Calculated results with some random noise added

Within approximate hybrid DFT (HSE06), a strontium dopant on a zirconium site adjacent to an oxygen monovacancy (Sr_Zr–V_O) in baddeleyite (ZrO₂) (remark: the host may rearrange around Sr_Zr–v_O(+2); the host may rearrange around Sr_Zr(+2)) is found to have a binding energy (positive if they attract) (Fermi level at the host's own trapped hole's level) of 0.62 eV.
Within approximate hybrid DFT (HSE06), an arsenic dopant on a silicon site adjacent to a chlorine dopant on a carbon site (As_Si–Cl_C) in 4H-SiC [P6₃mc, hexagonal] is found to have a binding energy (positive if they attract) (As_Si(+1) + Cl_C(+2) → As_Si–Cl_C(+3)) of -0.25 eV.
Within approximate hybrid DFT (HSE06), a carbon dopant on an oxygen site adjacent to a tantalum dopant on a hafnium site (C_O–Ta_Hf) in HfZrO₄ [Pc, monoclinic] (chemically ordered alloy) is found to have a transition level above valence band (-1/-3) of 5.13 eV.
A nitrogen dopant on an oxygen site adjacent to a titanium dopant on a hafnium site (N_O–Ti_Hf) in HfO₂ [Pca2₁, orthorhombic] was studied in approximate hybrid DFT (HSE06) (remark: some electrons of N_O–Ti_Hf(-6) may be the host's own; N_O–Ti_Hf(-6) may not be converged), where its binding energy (positive if they attract) (N_O(-1) + Ti_Hf(-2) + 3 e⁻ → N_O–Ti_Hf(-6)) equals -0.42 eV.